Estimated by a model fitted to DFT

TiAl(101)/InAs(111)A junction by ML-predicted r2SCAN+rVV10 (remark: this method failed a lab check: work of separation) -> work of separation 1.9 J/m²
I4/mmm TaNi2(110) on I4/mmm MoSi2(101) by ML-predicted r2SCAN+rVV10 -> work of separation 4.35 J/m²
ZnF2(110)/Cs2SnCl6(100) junction by ML-predicted r2SCAN+rVV10 -> work of separation 0.2 J/m²
Pm-3m HoTl(111) on P-1 CaGe2O5(010) by ML-predicted r2SCAN+rVV10 (remark: this method failed a lab check: work of separation) -> work of separation 2.27 J/m²
Mo(110)/TaAs2(20-1) junction by ML-predicted r2SCAN+rVV10 -> work of separation 3.48 J/m²
Ca(001) on Mo-ended Mo3Si(001) (A15 structure) by ML-predicted r2SCAN+rVV10 (remark: this method has passed no lab check, and failed one on pairs that react) -> work of separation 2.08 J/m²
R-3m LaCuO2(01-12) on Pnma BaH2(100) by ML-predicted r2SCAN+rVV10 -> work of separation 0.89 J/m²
P63/mmc MnAs(10-10) on Pnma MgB4(100) by ML-predicted r2SCAN+rVV10 (remark: this method failed a lab check: work of separation) -> work of separation 1.07 J/m²
NbPd3(001)/AlInAs2(100) [zincblende (110)] junction by ML-predicted r2SCAN+rVV10 (remark: this method failed a lab check: work of separation) -> work of separation 2.48 J/m²
Fm-3m Co2FeAl(111) on P213 ZrOS(100) by ML-predicted r2SCAN+rVV10 (remark: this method failed a lab check: work of separation) -> work of separation 2.34 J/m²
Ag2F(10-10)/IrSi(011) junction by ML-predicted r2SCAN+rVV10 -> work of separation 2.49 J/m²
YZn(100)/Sr2NI(0001) junction by ML-predicted r2SCAN+rVV10 (remark: this method failed a lab check: work of separation) -> work of separation 0.57 J/m²
I4/mcm Co2B(101) on I4/mmm CaO2(001) by ML-predicted r2SCAN+rVV10 (remark: this method failed a lab check: work of separation) -> work of separation 3.59 J/m²
Hf5Al3N(10-10)/BiFeO3(11-20) junction by ML-predicted r2SCAN+rVV10 (remark: this method failed a lab check: work of separation) -> work of separation 3.71 J/m²
CaAg(010)/LaMg(100) junction by ML-predicted r2SCAN+rVV10 -> work of separation 1.09 J/m²
Zn(0001)/GdSb(100) junction by ML-predicted r2SCAN+rVV10 -> work of separation 1.22 J/m²